Surrogate-model predictions

[estimated r²SCAN+rVV10] Nb2AlC(0001) (P63/mmc) grown on MgI2(0001) (P-3m1) (remark: this method failed a lab check: work of separation): ideal work of separation = 0.42 J/m^2
[estimated r²SCAN+rVV10] SrHg(111) (Pm-3m) grown on Pd2Si(11-21) (P-62m): ideal work of separation = 1.91 J/m^2
[estimated r²SCAN+rVV10] Ni2In3(01-11) (P-3m1) grown on BaHI(001) (P4/nmm) (remark: this method failed a lab check: work of separation): ideal work of separation = 0.29 J/m^2
[estimated r²SCAN+rVV10] ZnCN2(100) (I-42d) grown on CaGeN2(101) (I-42d): ideal work of separation = 1.82 J/m^2
[estimated r²SCAN+rVV10] TaSi2(10-10) (P6422) grown on MgSe2(100) (Pa-3) (remark: this method failed a lab check: work of separation): ideal work of separation = 1.87 J/m^2
[estimated r²SCAN+rVV10] Pt(110) (Fm-3m) grown on Pd3B(001) (Pnma): ideal work of separation = 3.5 J/m^2
[estimated r²SCAN+rVV10] Fm-3m ZrB12(110) on P-3m1 BaMg2As2(10-11) (remark: this method failed a lab check: work of separation): ideal work of separation = 1.69 J/m^2
[estimated r²SCAN+rVV10] TaS2(0001) (P63/mmc) grown on CoGa3(111) (P42/mnm): ideal work of separation = 1.21 J/m^2
[estimated r²SCAN+rVV10] P63/mcm Ti5Si3(10-10) on F-43m BeSe(110) (remark: this method failed a lab check: work of separation): ideal work of separation = 1.86 J/m^2
[estimated r²SCAN+rVV10] TiAl(101) (P4/mmm) grown on Cu2CdSnS4(001) (I-42m) (remark: this method failed a lab check: work of separation): ideal work of separation = 1.99 J/m^2
[estimated r²SCAN+rVV10] Ti3AlC2(0001) (P63/mmc) grown on CaSO4(001) (Cmcm) (remark: this method failed a lab check: work of separation): ideal work of separation = 0.92 J/m^2
[estimated r²SCAN+rVV10] F-43m AlP(110) on Pnma Ca3SiO(001): ideal work of separation = 1.14 J/m^2
[estimated r²SCAN+rVV10] BaPbO3(110) (Imma) grown on TcP3(100) (Pnma): ideal work of separation = 2.34 J/m^2
[estimated r²SCAN+rVV10] TiN(001)/YAlO3(010) (remark: this method failed a lab check: a work of adhesion's change between two substrates): ideal work of separation = 2.02 J/m^2
[estimated r²SCAN+rVV10] Zr(0001) (P63/mmc) grown on Ge(100) (Fd-3m) (remark: this method failed a lab check: work of separation): ideal work of separation = 3.05 J/m^2
[estimated r²SCAN+rVV10] YRh2(111) (Fd-3m) grown on RbLaSe2(0001) (R-3m) (remark: this method failed a lab check: work of separation): ideal work of separation = 0.65 J/m^2
[estimated r²SCAN+rVV10] Fm-3m KCl(100) on P63/mmc K3Sb(0001): ideal work of separation = 0.22 J/m^2
[estimated r²SCAN+rVV10] NbPd3(112) (I4/mmm) grown on Mg2PN3(100) (Cmc21) (remark: this method failed a lab check: work of separation): ideal work of separation = 1.98 J/m^2
[estimated r²SCAN+rVV10] YAg(110) (Pm-3m) grown on Bi2GeO5(100) (Cmc21) (remark: this method failed a lab check: work of separation): ideal work of separation = 2.64 J/m^2
[estimated r²SCAN+rVV10] ZrRh3(100) (Pm-3m) grown on Fe(110) (Im-3m): ideal work of separation = 4.66 J/m^2
[estimated r²SCAN+rVV10] FeGa3(111) (P42/mnm) grown on PbCl2(001) (Pnma): ideal work of separation = 0.74 J/m^2
[estimated r²SCAN+rVV10] Pmn21 Cu2CdSiS4(010) on Pmn21 Cu2MgSiS4(010): ideal work of separation = 0.7 J/m^2
[estimated r²SCAN+rVV10] Tl(0001)/LiYF4(101) (remark: this method failed a lab check: a work of adhesion's change between two substrates): ideal work of separation = 0.32 J/m^2
[estimated r²SCAN+rVV10] CuPd(110) on ZnTiO3(10−14) (ilmenite structure) (remark: this method failed a lab check: a work of adhesion's change between two substrates): ideal work of separation = 1.18 J/m^2